{"compound": "BeMnSe₂", "space_group": "#122", "method": "ML-r²SCAN+rVV10", "remark": "without LO-TO splitting", "top optical phonon [cm⁻¹]": 477}
{"compound": "MnAl₂O₄", "space_group": "#131", "method": "ML-r2SCAN", "remark": "without LO-TO splitting", "top optical phonon [cm⁻¹]": 809}
{"compound": "ZrNb₂Ge₃Se₃", "space_group": "#198", "method": "ML-r2SCAN", "remark": "without LO-TO splitting", "top optical phonon [cm⁻¹]": 283}
{"compound": "Tl2V(H2P2O7)2·2H2O", "space_group": "P-1", "method": "ML-r²SCAN+U", "remark": "without LO-TO splitting", "top optical phonon [cm⁻¹]": 3387}
{"compound": "Sr₂RhAs", "space_group": "#225", "method": "ML-r2SCAN", "remark": "without LO-TO splitting", "top optical phonon [cm⁻¹]": 175}
{"compound": "YSbO₄", "space_group": "#13", "method": "ML-r2SCAN", "remark": "without LO-TO splitting", "top optical phonon [cm⁻¹]": 752}
{"compound": "Be2B2O5", "space_group": "Cm", "method": "ML-r2SCAN", "remark": "without LO-TO splitting", "top optical phonon [cm⁻¹]": 1219}
{"compound": "Cu₂BeSiSe₄", "space_group": "#148", "method": "ML-HSE06", "remark": "without LO-TO splitting", "top optical phonon [cm⁻¹]": 530}
{"compound": "Rb3HoSi3", "space_group": "P43212", "method": "ML-r2SCAN", "remark": "without LO-TO splitting", "top optical phonon [cm⁻¹]": 397}
{"compound": "K2MnF6", "space_group": "Fm-3m", "method": "ML-r²SCAN+U", "remark": "without LO-TO splitting", "top optical phonon [cm⁻¹]": 642}
{"compound": "Fr₃Bi₂Cl₉", "space_group": "#1", "method": "ML-r²SCAN+rVV10", "remark": "without LO-TO splitting", "top optical phonon [cm⁻¹]": 278}
{"compound": "La₃CuSnGeSe₁₁", "space_group": "#173", "method": "ML-r²SCAN+rVV10", "remark": "without LO-TO splitting", "top optical phonon [cm⁻¹]": 300}
{"compound": "Ga₄CaO₉", "space_group": "#13", "method": "ML-r2SCAN", "remark": "without LO-TO splitting", "top optical phonon [cm⁻¹]": 1048}
{"compound": "Hf₂V₃SnO₁₂F₃", "space_group": "#12", "method": "ML-r2SCAN", "remark": "without LO-TO splitting", "top optical phonon [cm⁻¹]": 1013}
{"compound": "MgScV₆GaPd₃O₂₂", "space_group": "#164", "method": "ML-r2SCAN", "remark": "without LO-TO splitting", "top optical phonon [cm⁻¹]": 999}
{"compound": "AgZn2GaS4", "space_group": "I-42m", "method": "ML-r²SCANh", "remark": "without LO-TO splitting", "top optical phonon [cm⁻¹]": 360}
{"compound": "CsNaSc₁₀Te₁₆", "space_group": "#35", "method": "ML-r²SCAN+rVV10", "remark": "without LO-TO splitting", "top optical phonon [cm⁻¹]": 269}
{"compound": "Cd3BeSe4", "space_group": "I-42m", "method": "ML-r2SCAN", "remark": "without LO-TO splitting", "top optical phonon [cm⁻¹]": 445}
{"compound": "Cr₂Mo₃O₁₂", "space_group": "#148", "method": "ML-r2SCAN", "remark": "without LO-TO splitting", "top optical phonon [cm⁻¹]": 1002}
{"compound": "SrPtSb", "space_group": "#194", "method": "ML-r²SCAN+rVV10", "remark": "without LO-TO splitting", "top optical phonon [cm⁻¹]": 184}
{"compound": "K₈BaEuAs₄S₁₆", "space_group": "#2", "method": "ML-r²SCAN+rVV10", "remark": "without LO-TO splitting", "top optical phonon [cm⁻¹]": 433}
{"compound": "Ba₂(O₂)₂·H₂O", "space_group": "#42", "method": "ML-r2SCAN", "remark": "without LO-TO splitting", "top optical phonon [cm⁻¹]": 3775}
{"compound": "TaOF₃", "space_group": "#19", "method": "ML-r2SCAN", "remark": "without LO-TO splitting", "top optical phonon [cm⁻¹]": 940}
{"compound": "Sr₂ThN₃", "space_group": "#2", "method": "ML-r2SCAN", "remark": "without LO-TO splitting", "top optical phonon [cm⁻¹]": 628}
{"compound": "GaBAsP", "space_group": "#14", "method": "ML-r²SCAN+rVV10", "remark": "without LO-TO splitting", "top optical phonon [cm⁻¹]": 738}
{"compound": "Sr₄GeTe₅", "space_group": "#79", "method": "ML-r²SCAN+rVV10", "remark": "without LO-TO splitting", "top optical phonon [cm⁻¹]": 146}
{"compound": "Ga₂MoO₆", "space_group": "#136", "method": "ML-HSE06", "remark": "without LO-TO splitting", "top optical phonon [cm⁻¹]": 873}
{"compound": "Si₆Ge₆Te₉N₄O₉", "space_group": "#167", "method": "ML-r2SCAN", "remark": "without LO-TO splitting", "top optical phonon [cm⁻¹]": 1309}
{"compound": "Ba₃Sr₂Ca₂Co₃Te₈O₁₂", "space_group": "#14", "method": "ML-r2SCAN", "remark": "without LO-TO splitting", "top optical phonon [cm⁻¹]": 718}
{"compound": "Cs₄CeZr₃Ir₂O₁₄", "space_group": "#12", "method": "ML-r2SCAN", "remark": "without LO-TO splitting", "top optical phonon [cm⁻¹]": 744}
{"compound": "Ti₆Nb₂SiC₃", "space_group": "#164", "method": "ML-r2SCAN", "remark": "without LO-TO splitting", "top optical phonon [cm⁻¹]": 621}
{"compound": "OsF₄", "space_group": "#88", "method": "ML-r²SCAN+U", "remark": "without LO-TO splitting", "top optical phonon [cm⁻¹]": 689}